Formula	Symmetry	System	Method	Remark	Result
ZrTe3 on top of GaAs(100)	-	-	ML-DFT-r2SCAN	-	interface energy 0.5 J/m²
GaCdSbSe	Pbcn	Cd vacancy hopping, ion charge: 2, path: the easiest	ML-HSE06 on a learned potential's paths	-	migration barrier 0.7 eV
Ba18Ga3Ni3Ge6WN4	I4/mmm	-	ML-DFT-r2SCAN	-	bulk modulus 35 GPa
melt-quenched amorphous Ga14Ge30Sb16Te40 (at.%)	-	-	ML-r2SCAN+rVV10	a learned potential made the glass	density 5.5 g/cm³
BaAl2P4O14	P-1	Ti substitutional on Al (Ti_Al)	ML-DFT-HSE06	further charges may be stable	transition level above valence band (+1/0) 3.6 eV
Be4LiP3	Cm	Co substitutional on Li (Co_Li)	an ML model of the study of a defect (r2SCAN+rVV10, against HSE06's band edges)	further charges may be stable	defect's formation energy in mid-gap, under the growth that favours it 1.3 eV
melt-quenched amorphous ZrO2–HfO2–Ta2O5 (78.8 mol% ZrO2, 17.6 mol% HfO2, 3.6 mol% Ta2O5)	-	-	ML-r2SCAN with HSE06's shift	a learned potential made the glass; this method failed a lab check	estimated Tauc gap 5.0 eV
InB4O7	Cmcm	-	ML-DFT-HSE06	-	estimated band gap 2.0 eV
Ba5Mn3CoRuO15	Cmc21	-	ML-DFT-r2SCAN	-	static dielectric constant 20
Al2Fr2Sb2O7	P-3m1	-	ML-DFT-r2SCAN	-	static dielectric constant 7
CoRa2H6	Fm-3m	(331) surface	ML-DFT-r2SCAN	-	work function 1.9 eV
AgTaO3/SrTiO3 on GdScO3(001)	-	-	an ML model of a dielectric-dependent hybrid with spin–orbit coupling	this method failed a lab check	hole barrier from the first layer into the second 0.3 eV
La3Ge2Pd3In	Amm2	-	ML-DFT-r2SCAN	-	formation energy -1.0 eV per atom
In0.5Al0.0625Ga0.4375As/Al0.0625Ga0.9375Sb on GaSb(001)	-	-	ML-HSE06 with spin–orbit coupling	this method failed a lab check	electron barrier from the first layer into the second 0.8 eV
Pnma LaGaO3(110) on P63/mmc Cr2AlC(0001), fit 2	-	-	ML-r2SCAN+rVV10	this method failed a lab check	work of separation 2.7 J/m²
BaAgN2O6	C2/c	-	ML-DFT-r2SCAN	without LO-TO splitting	highest zone-center phonon frequency 1401 cm⁻¹
Au2SbAs	R-3m	(0001) surface	ML-DFT-r2SCAN	-	work function 4.7 eV
amorphous Ti58Hf28Nb14 oxide	-	-	ML-r2SCAN with HSE06's shift	a learned potential made the glass; this method failed a lab check	estimated Tauc gap 4.1 eV
KCuS2O8	P-1	-	ML-DFT-r2SCAN	-	estimated band gap 0.8 eV
ScLi3I6	P31m	-	ML-DFT-r2SCAN	-	mean electron effective mass 4 electron masses
Pt3Ni3InZnSr4	Pmn21	-	ML-DFT-r2SCAN	-	plasma frequency 2.8 eV
AlxGa1−xAs (x = 0.1875)/In0.5Al0.5As0.375P0.625 heterojunction on a (110) Ge substrate	-	-	ML-HSE06 with spin–orbit coupling	this method failed a lab check	hole barrier from the first layer into the second 0.3 eV
FeBaO3	Pm-3m	-	ML-r2SCAN, quasi-harmonic to first order	-	mean linear thermal expansion at 300 K by r2SCAN 17 10⁻⁶/K
amorphous SiO2/HfO2 with an oxide layer of 50% Ag and 50% V	-	-	ML-DFT-r2SCAN	a learned potential made the glass; this method failed a lab check; the HfO2 is largely crystalline	threshold shift -0.62 V